Estimates for ideal, clean interfaces

According to ML-predicted r2SCAN+rVV10, a film of Nb(110) on TiC(001) (rock salt structure) (remark: this method has passed no lab check, and failed one on pairs that react) has a work of separation (WoS) of 3.76 J m⁻².

At the ML-predicted r2SCAN+rVV10 level, pyrite-type CuS₂(100)/tetragonal PrOBr(001) (remark: this method failed a lab check: work of separation) shows a work of interfacial separation of 0.49 J m⁻².